Estimates, from a fitted model

Columns: ML-estimated elastic modulus [GPa]; ML-estimated bulk modulus K [GPa]
Cs2Se: 15.3 14
NbSbS2O8: 59 31
P213 Sr8Al7: 46.4 32
Al0.6975Mg0.2325B2: 323 170
MgZrS3: 89 70
Mg3P6Au20: 70 110
Sc2Ge2O7: 185 160
Ia-3 Tb2Se3: 73 66
Pd0.67Co2.33: 205 180
Pm-3m InFe3S: 144 110
BrMn2O4V: 72 68
Al3SbO7: 302 210
Pt0.91Rh0.09: 181 270
P5O6: 32.0 16
Ti0.3564Zr0.0036Ta0.43V0.21C: 502 280
TaHf4CN4: 418 280
Ba0.57Eu0.43ZrO3: 210 150
Mn6Ta7: 279 200
Ni0.73Cu0.27: 193 170
P4_2/mnm Ba2LiNiN2: 61 52
LaGdS3: 86 78
Pt0.48Rh0.52: 290 270
PrB2Ir4: 204 240
Lu0.3Y0.7: 64 43
V3Ga0.1Sn0.9: 153 160
LaAl0.05Co4.95: 109 110
F2Y: 98 80
Ti2CSe: 264 170
LiAu2: 70 100
V1.44Mo1.56Si: 346 230
Co0.25Ta6.75Mn6: 271 200
HfCoSe: 181 130